# Properties predicted by machine learning for materials that may not exist

1. ScCu3Ga2 [P63/mmc], (0001) surface: ML-r2SCAN meta-GGA surface energy 1.4 J/m²
2. SrZnSn2O6 [P42/nmc]: ML-r2SCAN meta-GGA mean electron effective mass 0.26 electron masses
3. Tl3Al2O5(OH)5 [Pmn21, #31], (110) facet: ML-r2SCAN+rVV10 surface energy 1.0 J/m²
4. Ge7Sn–a-Hf0.9Ca0.1O1.9 interface: ML-r2SCAN with hybrid band edges (remark: a learned potential made the glass; this method failed a lab check) electron barrier 3.2 eV
5. zirconium carbide on zinc telluride (110): ML-r2SCAN meta-GGA interface energy 0.6 J/m²
6. NbPt2 on gallium phosphide (001): ML-r2SCAN with HSE06 band edges (remark: this method failed a lab check) electron barrier 1.2 eV
7. glassy Al0.74Zr0.15Y0.11O1.575: ML-r2SCAN+rVV10 (remark: a learned potential made the glass) density 3.8 g/cm³
8. Li4B9S9 [P4212]: ML-r2SCAN meta-GGA (remark: without LO-TO splitting) highest zone-center phonon frequency 1045 cm⁻¹
9. beryllium silicon nitride [Cmc21, #36]: ML-r2SCAN meta-GGA electronic permittivity by r2SCAN 4.3
10. glassy silicon hafnium oxynitride (Hf/(Si+Hf) = 0.25, N/(N+O) = 0.46): ML-r2SCAN+rVV10 (remark: a learned potential made the glass) density 4.6 g/cm³
11. tin dioxide [Pbca, #61], O vacancy (V_{O}) diffusion, ion charge: -2, path: the easiest: ML-HSE06 on a learned potential's paths migration barrier 1.0 eV
12. InGaP (50% In)/In0.3125Ga0.6875As0.1875P0.8125 heterojunction, (001) orientation, at the in-plane lattice constant of In0.625Ga0.375As0.375P0.625: ML-HSE06+SOC (remark: this method failed a lab check) electron barrier from the first layer into the second 0.0 eV